* Nd2MgZn2As2SO6 (P-1), T/K = 300: ML-r²SCAN κL (isotopically pure) 3.01 W/m-K
* copper platinum zirconium oxide Cu2PtZrO5 (Pnma), T/K = 300: ML-r2SCAN+rVV10 κL (isotopically pure) 5.1 W/m-K